Estimates for ideal, clean interfaces

pyrite-type CuS$_{2}$(100)/rhombohedral Ni$_{3}$S$_{2}$(10-11) by surrogate r2SCAN+rVV10 => work of separation 1.34 J/m²
Cmc21 Bi2GeO5(110) on Fm-3m NaCl(100) by surrogate r2SCAN+rVV10 => work of separation 0.24 J/m²
B20 PdGa(100)/InSe(0001) [P6$_{3}$/mmc] by surrogate r2SCAN+rVV10 (remark: this method failed a lab check: work of separation) => work of separation 0.55 J/m²
cubic YMg(110)/rhombohedral Al$_{2}$O$_{3}$(11-23) by surrogate r2SCAN+rVV10 (remark: this method failed a lab check: work of separation) => work of separation 1.94 J/m²
hexagonal NbSe$_{2}$(0001)/corundum-type Mg$_{4}$Nb$_{2}$O$_{9}$(0001) by surrogate r2SCAN+rVV10 (remark: this method failed a lab check: work of separation) => work of separation 0.6 J/m²
orthorhombic Sc$_{2}$S$_{3}$(001)/tetragonal SrO$_{2}$(001) by surrogate r2SCAN+rVV10 => work of separation 0.69 J/m²
Cmcm LaRh(010) on Im-3m V(100) by surrogate r2SCAN+rVV10 => work of separation 2.48 J/m²
tetragonal CrO$_{2}$(110)/cubic CuI(100) by surrogate r2SCAN+rVV10 (remark: this method failed a lab check: work of separation) => work of separation 0.69 J/m²
marcasite-type NiSb$_{2}$(101)/cubic AuZn(100) by surrogate r2SCAN+rVV10 => work of separation 1.88 J/m²
I-43m Ca4Al6O13(100) on F-43m ZnTe(100) by surrogate r2SCAN+rVV10 => work of separation 0.74 J/m²
cubic Li$_{2}$Se(110)/monoclinic As$_{2}$Se$_{3}$(010) by surrogate r2SCAN+rVV10 => work of separation 0.39 J/m²